Compound & Space group & System & Method & Remark & Result \\
\hline
CdTe$_2$ & Pa$\bar{3}$ & v$_{\mathrm{Te}}$, in the growth environment that most promotes this defect & ML-r²SCAN with HSE06 band edges & further charges may be stable & formation energy ΔE$_f$ with the Fermi level at the center of the bandgap 1.0 eV \\
Ba$_3$Zn$_2$O$_5$ & P2$_1$/m & H$_{\mathrm{i}}$ & an ML model of the study of a defect (r²SCAN, against HSE06's band edges) & further charges may be stable & mid-gap defect formation energy in the most favourable chemical-potential limit 0.5 eV \\
InAlSeS$_2$ & Cc & N$_{\mathrm{S}}$, in the growth environment that most promotes this defect & ML-r²SCAN+rVV10 with HSE06 band edges & further charges may be stable & formation energy ΔE$_f$ with the Fermi level at the center of the bandgap 2.1 eV \\
Ag3Cu3P2S8 & P1 & Ho on Ag's site, in the growth that favours it most & ML-r²SCAN with HSE06 band edges & further charges may be stable & formation energy ΔE$_f$ with the Fermi level at the center of the bandgap 2.8 eV \\
Rb9Lu3In2F24 & C2/m & Lu on F's site, in the growth that favours it most & ML-r²SCAN with HSE06 band edges & further charges may be stable & formation energy ΔE$_f$ with the Fermi level at the center of the bandgap 2.3 eV \\
ordered GaAs$_{0.25}$P$_{0.75}$ & P$\bar{4}$3m & Ca$_{\mathrm{Ga}}$, in the growth environment that most promotes this defect & ML-r²SCAN with HSE06 band edges & further charges may be stable & formation energy ΔE$_f$ with the Fermi level at the center of the bandgap 2.2 eV \\
Li2Zn(H2Mo2O7)2·2H2O & P-1 & interstitial Li, in the growth that favours it most & ML-r²SCAN with HSE06 band edges & further charges may be stable & formation energy ΔE$_f$ with the Fermi level at the center of the bandgap 0.8 eV \\
KTbS2 & R-3m & P on S's site, in the growth that favours it most & ML-r²SCAN+rVV10 with HSE06 band edges & further charges may be stable & formation energy ΔE$_f$ with the Fermi level at the center of the bandgap 1.3 eV \\
OsSbTe & P21/c & interstitial H & an ML model of the study of a defect (r²SCAN, against HSE06's band edges) & further charges may be stable & mid-gap defect formation energy in the most favourable chemical-potential limit 1.3 eV \\
Cs$_2$AuBi & P2$_1$/m & v$_{\mathrm{Au}}$, in the growth environment that most promotes this defect & ML-r²SCAN with HSE06 band edges & further charges may be stable & formation energy ΔE$_f$ with the Fermi level at the center of the bandgap 0.6 eV \\
LaZnAsO & P4/nmm & interstitial H, in the growth that favours it most & ML-r²SCAN with HSE06 band edges & further charges may be stable & formation energy ΔE$_f$ with the Fermi level at the center of the bandgap 1.7 eV \\
Sc3GaO6 & R-3 & Mg on Sc's site, in the growth that favours it most & ML-r²SCAN with HSE06 band edges & further charges may be stable & formation energy ΔE$_f$ with the Fermi level at the center of the bandgap -0.1 eV \\